formula	symmetry	system	functional	remark	result
interface between Zr₅Ge₃ and InGaP₂(001)	-	-	ML-r2SCAN	-	interface energy -0.32 J/m2
TiN(001)/SiC(112̄0) (4H structure)	-	-	ML-r2SCAN+rVV10 with HSE06 band edges	-	electron injection barrier 1.54 eV
triclinic GaBSbAsO₆	P1̄, triclinic	calculated at 300 K	ML-r2SCAN+rVV10	-	isotopically pure κph 3.00 W/m·K
monolayer Bi2Se3 on Mg(10-10)	-	-	ML-r2SCAN+rVV10	-	work of separation without relaxation 1.86 J/m2
monoclinic Li₂BaMgTe₃	C2/m, monoclinic	-	ML-r2SCAN+rVV10	-	bulk modulus K 28.2 GPa
interface of YLuO₃ with SrHf₀.₂₅Zr₀.₇₅O₃, (001) orientation, at the in-plane lattice constant of SrTiO₃	-	-	an ML model of a dielectric-dependent hybrid + spin-orbit coupling	this method failed a lab check	valence band offset of YLuO₃ with respect to SrZr₀.₇₅Hf₀.₂₅O₃ 0.96 eV
cubic BaSnO₃(110) on top of cubic InSb(110)	-	-	ML-r2SCAN+rVV10	this method failed a lab check	ideal work of separation 1.01 J/m2
melt-quenched amorphous Bi₂₅Se₇₅	-	-	ML-r2SCAN+rVV10	a learned potential made the glass	Young's modulus E 18.2 GPa
triclinic ordered Cs₀.₅Li₀.₅Te₃	P1̄, triclinic	-	ML-r2SCAN+rVV10	-	hole eff. mass 0.53 m₀
tetragonal Si₂Pd₉Sb	P4/mmm, tetragonal	-	ML-r2SCAN	-	formation energy from the elements -0.42 eV per atom
interface between Be and β-Ga₂O₃(100)	-	-	ML-r2SCAN	-	interface energy -3.52 J/m2
monoclinic La₂Hf₃N₆	C2/m, monoclinic	sodium interstitial	an ML model of the study of a defect (r2SCAN, against HSE06's band edges)	further charges may be stable	E_f(defect) at EF = (EV + EC)/2 for the most favorable chemical potentials 1.53 eV